Predictions of a model fitted to DFT for real and hypothetical materials (not calculations).

When a (20-1)-oriented surface of Sn2Ni5 (C2/c) is calculated with an ML model of the study of adsorption in HSE06 (starting from r2SCAN+rVV10's structures), the HSE06 ΔE_ads(S) is -1.68 eV. We ran an ML model of the study of adsorption in HSE06 (starting from r2SCAN's structures) on a (0001)-oriented surface of IrLi4N2 (P63/mmc) and found that its HSE06 adsorption energy of CO is -0.86 eV. We ran ML-RPBE on the (001) surface of Cu5Hg2BeGe2Te10 (I-42m) and found that its CO adsorption energy (RPBE) is -0.40 eV. When a (11-20)-oriented surface of Cr3Sc3Rb2Sb2As3 (P3m1) is calculated with ML-RPBE, the ΔE_N (RPBE) is -0.72 eV. We ran ML-r²SCAN on a (103)-oriented surface of BiGa2Ag2 (I4/mmm) and found that its H adsorption energy (r2SCAN) is 0.22 eV. We ran an ML model of the study of adsorption in HSE06+D4 (starting from r2SCAN's structures) on the (110) surface of MgSrTe2 (P-4m2) and found that its S adsorption energy (HSE06+D4) is -0.08 eV. When a (010)-oriented surface of ZnSc2As (Amm2) is calculated with an ML model of the study of adsorption in HSE06+D4 (starting from r2SCAN's structures), the ΔE_ads(HCOO) at the HSE06-D4 level is -3.79 eV. We ran an ML model of the study of adsorption in HSE06+D4 (starting from r2SCAN's structures) on a (111)-oriented surface of Cd2GeP4 (Pnma) and found that its O adsorption energy (HSE06+D4) is 0.31 eV. We ran ML-RPBE on a (0001)-oriented surface of PtS (R-3m) and found that its ΔE_O (RPBE) is 1.61 eV. When the (100) surface of Rh2InAl (P4/mmm) is calculated with an ML model of the study of adsorption in HSE06+D4 (starting from r2SCAN's structures), the O adsorption energy (HSE06+D4) is 0.07 eV. When a (111)-oriented surface of Ni5Ti4Y (P4/mmm) is calculated with an ML model of the study of adsorption in HSE06+D4 (starting from r2SCAN's structures), the H adsorption energy (HSE06+D4) is -1.06 eV. We ran ML-RPBE on a (001)-oriented surface of Pd6FeAl2MgHo (Pmmm) and found that its CO adsorption energy (RPBE) is -0.81 eV. We ran ML-BEEF-vdW, on RPBE's structures on a (111)-oriented surface of Ir3Hf (Pm-3m) and found that its S adsorption energy (BEEF-vdW) is -2.49 eV. When the (11-21) surface of TiReSb (P-62m) is calculated with ML-RPBE, the ΔE_H (RPBE) is -0.92 eV. We ran ML-RPBE on the (111) surface of CdMn2Te4 (Fd-3m) and found that its ΔE_O (RPBE) is 0.97 eV. We ran ML-RPBE on a (001)-oriented surface of AuAg2Y4Sb8 (P-4m2) and found that its ΔE_H (RPBE) is 0.10 eV. We ran ML-RPBE on a (221)-oriented surface of antiperovskite AlCe3C and found that its ΔE_H (RPBE) is -0.75 eV. When the (102) surface of Sc5HfZn4 (P4/mmm) is calculated with ML-RPBE, the ΔE_H (RPBE) is -0.89 eV. We ran ML-r²SCAN on the (112) surface of Mn11Pd29 (I4/m) and found that its N adsorption energy (r2SCAN) is 0.17 eV. When a (01-11)-oriented surface of HfAsN (P3m1) is calculated with ML-r²SCAN, the ΔE_ads(OH) at the r²SCAN level is -1.14 eV. When the (0001) surface of FeGe (P6/mmm) is calculated with ML-r²SCAN, the Cl adsorption energy (r2SCAN) is -1.11 eV. When a (301)-oriented surface of FeGe8 (I4/mmm) is calculated with an ML model of the study of adsorption in HSE06 (starting from r2SCAN's structures), the HSE06 adsorption energy of OH is -0.13 eV. When a (001)-oriented surface of CuYC (C2/m) is calculated with ML-RPBE, the ΔE_H (RPBE) is -0.51 eV. We ran an ML model of the study of adsorption in HSE06 (starting from r2SCAN's structures) on a (110)-oriented surface of OsO2 (P42/mnm) and found that its HSE06 ΔE_ads(H) is -1.12 eV.